{"compound": "Ba11Sr5Si2Ge6", "space_group": "Ibam", "method": "ML-r2SCAN", "electron effective mass m* [m0]": 0.42}
{"compound": "amorphous Co49Cr34Mo17", "method": "ML-r2SCAN", "remark": "a learned potential made the glass", "density [g/cm³]": 8.44}
{"compound": "C18H12N2O2Cu", "space_group": "P2_1/c, no. 14", "method": "ML-r2SCAN+rVV10", "effective hole mass [m0]": 10.0}
{"compound": "GaAs0.875P0.125/Al0.0625Ga0.9375As heterostructure, pseudomorphic on GaAs(001)", "method": "ML-HSE06 + SOC", "remark": "this method failed a lab check", "conduction-band offset (Al0.0625Ga0.9375As minus GaAs0.875P0.125) [eV]": -0.04}
{"compound": "Ba2LaMnFeGe2O11", "space_group": "P2_1, no. 4", "method": "ML-r2SCAN+U", "electron effective mass m* [m0]": 6.8}
{"compound": "C6H18I2N2", "space_group": "P21/c", "method": "ML-r2SCAN", "remark": "without LO-TO splitting", "maximum zone-center phonon frequency (no LO-TO splitting) [cm^-1]": 3374}
{"compound": "PtP2", "space_group": "C2/c, no. 15", "method": "ML-r2SCAN", "ε_s": 18.9}
{"compound": "a-B2O3-TiO2-ZnO (19.5 mol% TiO2 and 17.9 mol% ZnO, balance B2O3)", "method": "ML-r2SCAN+rVV10", "remark": "a learned potential made the glass", "density [g/cm³]": 2.47}
{"compound": "CuSb6O8(WO4)2", "space_group": "P-1, no. 2", "method": "ML-r2SCAN+rVV10", "effective hole mass [m0]": 9.5}
{"compound": "MoAgAsS", "space_group": "P6_3mc, no. 186", "method": "ML-r2SCAN+rVV10", "lattice contribution to the thermal conductivity at 300 K (directional average, single isotope per element, r2SCAN + BTE) [W/(m·K)]": 7.5}
{"compound": "CdMo3(BO3)4", "space_group": "Pnnm, no. 58", "method": "ML-r2SCAN+U", "remark": "without LO-TO splitting", "maximum zone-center phonon frequency (no LO-TO splitting) [cm^-1]": 1387}
{"compound": "La4GaPS2", "space_group": "P2/m, no. 10", "system": "(001) facet", "method": "ML-r2SCAN+rVV10", "work function φ [eV]": 3.32}